A fitted model's guesses for real and hypothetical materials:

ML-r2SCAN+rVV10 and r2SCAN run on Ca₂HgSb₂ (Cmc2₁) finished: polaron effective mass m*_p (electron) = 0.249 m_e
ML-DFT-r2SCAN run on NdBi₃S₆ (P2₁/m) finished: polaron effective mass m*_p (electron) = 0.87 m_e
ML-DFT-r2SCAN run on NaBO2 (P63/m) finished: polaron effective mass m*_p (electron) = 1.20 m_e
ML-r2SCAN+rVV10 and r2SCAN run on HfSnTe₃ (Pnma) finished: polaron effective mass m*_p (electron) = 0.72 m_e
ML-DFT-r2SCAN run on SrPO₃F (P2₁/c) finished: polaron effective mass m*_p (electron) = 1.02 m_e
ML-r2SCAN+U run on K₂NiO₂ (Immm) finished: polaron effective mass m*_p (electron) = 7.2 m_e
ML-r2SCAN+rVV10 and r2SCAN run on ZrSnI6 (P-31c) finished: polaron effective mass m*_p (electron) = 3.61 m_e
ML-DFT-r2SCAN run on AgC₃ON₃ (Pbca) finished: polaron effective mass m*_p (electron) = 8.4 m_e
ML-r2SCAN+rVV10 and r2SCAN run on LaH₂Br (R-3m) finished: polaron effective mass m*_p (electron) = 2.48 m_e
ML-DFT-r2SCAN run on NaNbO₃ (Fd-3m) finished: polaron effective mass m*_p (electron) = 1.24 m_e
ML-r2SCAN+rVV10 and r2SCAN run on W2SeS3 (P3m1) finished: polaron effective mass m*_p (electron) = 0.52 m_e
ML-DFT-r2SCAN run on Sr₂TiGeO₆ (C2/m) finished: polaron effective mass m*_p (electron) = 2.26 m_e